Estimates, from a fitted model

For each compound: ML-estimated T_m [kelvins]; ML-estimated highest optical phonon frequency [cm⁻¹]; ML-estimated Debye temperature θ_D [K]; ML-estimated formation enthalpy [eV/atom]; ML-estimated bulk modulus [GPa]
Pd16Se7: 1100, 249, 220, -0.24, 130
RbZnH3: 560, 1610, 240, -0.24, 15.2
phosphorus trifluoride: 180, 908, 160, -2.43, 5.1
GdAl<sub>3</sub>: 1700, 325, 360, -0.45, 73
MgTeO<sub>4</sub>: 1600, 813, 570, -1.88, 154
CsMgF3 (space group Pm-3m): 1200, 414, 370, -3.57, 56
PPt (space group Pnma): 1400, 458, 270, -0.56, 186
Sm<sub>26</sub>Ru<sub>8</sub>Ga<sub>9</sub> (space group #127): 1100, 201, 200, -0.49, 62